README: all listed values are machine-learned estimates of what the stated method would give and should not be cited as calculations or measurements. Some random noise has been added.

Here the binding energy (positive if they attract) (between neutral defects) for the Co interstitial paired with Re at a substitutional site in silicon-I is given by ML-estimated HSE06 hybrid DFT as about 1.6 eV.
As for one vanadium atom in an interstitial position trapped by a cluster of four Te substituted next to a vacancy in Si, the interstitial binding energy (relative to the existing neutral cluster and a distant neutral interstitial, positive if bound) with ML-estimated HSE06 hybrid DFT comes out at about 0.8 eV.
Note that the ML-estimated HSE06 hybrid DFT association energy (> 0 is attractive) for neutral pair from neutral constituents for the (Cr$_{\mathrm{i}}$ + Hf$_{\mathrm{i}}$) complex in zincblende SiGe (#216, long-range-ordered alloy) is about 1.0 eV.
Modelling a pair made of an Al atom occupying a Si lattice site and interstitial Zn (Al<sub>Si</sub>–Zn<sub>i</sub>) in zinc-blende Si<sub>0.5</sub>Ge<sub>0.5</sub> (F-43m, chemically ordered alloy) with ML-estimated HSE06 hybrid DFT, one finds that the binding energy of the complex (energy cost of separating the pair) for neutral pair from neutral constituents is 1.24 eV.
If ML-estimated HSE06 hybrid DFT is used for a monovacancy with one P and three S substituted in its first shell in α-germanium, the resulting total binding energy (neutral cluster relative to all its separate neutral parts, positive if bound) is 7.9 eV.
Estimated E_bind for neutral pair from neutral constituents (isolated defects minus complex) for substitutional tungsten on the silicon site adjacent to tantalum at an interstitial site in zinc-blende SiGe (F4̄3m, long-range-ordered alloy) (ML-estimated HSE06 hybrid DFT): about 2.2 eV.
For a vacant site bordered by one In and two Sb in substitutional positions in diamond-cubic Ge (Fd-3m) (remark: all defects neutral), the ML-estimated HSE06 hybrid DFT overall binding energy is about 3.9 eV.
In this work, the binding energy (positive if they attract) (between neutral defects) for Sn on Si's site next to Zr on Si's site in diamond cubic Si (Fd-3m) at the ML-estimated HSE06 hybrid DFT level is 0.94 eV.
The ML-estimated HSE06 hybrid DFT functional places the binding energy Eb (neutral pair from neutral constituents, positive = bound) for Pd on Ge's site next to interstitial Mo in diamond-cubic Ge (Fd-3m) at 2.26 eV.
Result for a complex of Ga on the Si site and an interstitial Pd atom (Ga_Si–Pdᵢ) in zincblende SiGe (alloy with ordered site occupancy), ML-estimated HSE06 hybrid DFT level, complex binding energy (neutral pair from neutral constituents, energy cost of separating the pair): 1.3 eV.
Applied to an interstitial zirconium atom trapped by the SbV complex in diamond-cubic germanium, ML-estimated HSE06 hybrid DFT gives the interstitial trapping energy (energy before capture minus energy after, neutral charge states throughout) as 2.4 eV.
The binding energy (positive if they attract) (between neutral defects) for a Si vacancy complexed with Zn replacing Ge in zinc-blende SiGe (F$\bar{4}$3m, alloy with ordered site occupancy), according to ML-estimated HSE06 hybrid DFT, is 1.4 eV.
With the ML-estimated HSE06 hybrid DFT functional, the full dissociation energy (cost of separating the cluster into a vacancy and individual dopants, all neutral) for the BIn3V complex in diamond cubic Si (Fd-3m) works out to 5.44 eV.
ML-estimated HSE06 hybrid DFT predicts the Eb for neutral defects (positive = bound) for a defect pair of substitutional carbon and substitutional molybdenum in diamond-cubic germanium (Fd-3m) to be about 1.3 eV.
The ML-estimated HSE06 hybrid DFT value of the binding energy Eb for neutral pair from neutral constituents (positive if bound) for a nearest-neighbor Cu_Ge–Ni_Ge pair in zincblende Si0.5Ge0.5 (an ordered alloy) is about 0.5 eV.
